ML-r2SCAN with HSE06 band edges gives the interface between FeAl and Ge(110) (remark: this method failed a lab check) a Schottky barrier height for electrons of 0.5 eV. ML-DFT-r2SCAN gives the interface between Fe and InP(100) an interfacial energy γ of 2.5 J/m2. ML-DFT-r2SCAN predicts that Ba2GaSn3 in #189 has an electrical resistivity at 300 K of 80 μΩ-cm. ML-r2SCAN, quasi-harmonic to first order gives LaCuTa2O8 in #2 a r2SCAN-calculated average linear thermal expansivity at T = 300 K of 6 ppm/°C. ML-r2SCAN+rVV10 gives Ag12Se3Br3F13 in #147 an estimated energy gap of 0.0 eV. ML-DFT-r2SCAN predicts that the interface between ScAg and InAlAs2(001) has an interfacial energy γ of -0.8 J/m2. ML-r2SCAN+rVV10 predicts that the La7AlZn7Te7As14 (210) surface in #2 has an ionisation energy of 4.5 eV. ML-DFT-r2SCAN predicts that the Ba3SrAl18Ni6 (101) surface in #115 has a specific surface energy of 1.0 J/m2. ML-r2SCAN+rVV10 with HSE06 band edges predicts that a film of Sn(100) on scheelite-type CaMoO4(112) has a Schottky barrier height for electrons of 0.7 eV. ML-DFT-r2SCAN predicts that the interface between ErAs and ZnO(0001) has an interfacial energy γ of -2.0 J/m2. ML-DFT-r2SCAN gives LiPbAsTe in #160 an electrical resistivity at 300 K of 89 μΩ-cm. ML-r2SCAN with HSE06 band edges gives the point defect Al_{Si} in walstromite (BaCa2Si3O9) (defect formation energy minimized over growth conditions) (remark: further charges may be stable) a defect formation energy at mid-gap of -0.1 eV. ML-r2SCAN+rVV10 gives Al4PS3Cl3 in #166 a hole effective mass m_h* of 1.9 m0. ML-r2SCAN+rVV10 gives amorphous Si50P31B19 oxide (remark: a learned potential made the glass) a Young's modulus of 53 GPa. ML-DFT-r2SCAN gives TaSbO5 in #5 an electronic dielectric permittivity ε_el (r2SCAN meta-GGA) of 4.5. ML-DFT-r2SCAN predicts that CsCuUS3 in #63 has a hole effective mass m_h* of 6 m0.